| crystal | symmetry | case | method | remark | result |
|---|---|---|---|---|---|
| I-4 Ni3P(110) on P-3m1 Tm2O2S(0001) | - | - | ML-r²SCAN+rVV10 with HSE06 band edges | this method failed a lab check; 4f levels left out | Ec − EF at the interface 1.96 eV |
| cubic CoSi₂ (111) deposited on orthorhombic InBr (010) | - | - | ML-r²SCAN+rVV10 | this method failed a lab check | work of separation W_sep 0.56 J/m² |
| Hf₇SnO | P3m1 | - | ML-vdW-DF-cx | - | formation energy from the elements -0.71 eV/atom |
| amorphous Fe70K14Ta12C4 | - | - | ML-r2SCAN | a learned potential made the glass | formation energy E_f 0.26 eV/atom |
| Tb2AgZn | P4/mmm | (110) surface | ML-r²SCAN+rVV10 | - | electron work function 3.51 eV |
| InSc₂F₃ | P3̄m1 | (011̄2) surface | ML-r2SCAN | - | electron work function 3.33 eV |
| amorphous Sb64Ta26Sr10 oxynitride with 34% N | - | - | ML-r2SCAN | a learned potential made the glass | energy of formation -1.63 eV/atom |
| Yb₂ScH₆O₆F₃ | I4/mmm | - | ML-r²SCAN+rVV10 | - | modulus of elasticity in shear 42.5 GPa |
| amorphous Fe54B35Ge11 | - | - | ML-r2SCAN | a learned potential made the glass | volumetric mass density 6.99 g/cm³ |
| Zr2Ga on c-BN(110) | - | - | ML-r²SCAN with HSE06 band edges | this method failed a lab check | Ec − EF at the interface 3.21 eV |
| Sr₂Ca₆BPd₄ | Pnma | (100) surface | ML-r2SCAN | - | electron work function 2.67 eV |
| amorphous Ta52Al35Si9Ti4 oxide | - | - | ML-r2SCAN | a learned potential made the glass | energy of formation -2.99 eV/atom |